Estimates for ideal, clean interfaces

## Ag3Sn(021) (Pmmn) on top of Nb3B2(110) (P4/mbm)
ML-estimated r2SCAN+rVV10 results
interfacial work of separation: 3.08 J/m2

## TaO2(100) (P4_2/mnm) on top of Ni3N(0001) (P6_322)
ML-estimated r2SCAN+rVV10 results
interfacial work of separation: 2.08 J/m2

## SiO2(001) (I-42d) on top of KLaTe2(10-14) (R-3m)
ML-estimated r2SCAN+rVV10 results
interfacial work of separation: 1.54 J/m2

## ZrTe(11-20) (P-6m2) on top of Er(10-10) (P6_3/mmc)
ML-estimated r2SCAN+rVV10 results
interfacial work of separation: 2.01 J/m2